Surrogate-model predictions

We ran ML-estimated HSE on the N_O–Sr_Sn complex in rutile tin dioxide and found that its E_bind ((N_O-Sr_Sn)^•• from N_O^•• + Sr_Sn^×, positive = bound) is 3.62 eV.

We ran ML-r²SCAN on migration of the Zr interstitial in SiGe (F-43m) (ordered zinc-blende, charge state +2) and found that its migration barrier is 1.83 eV.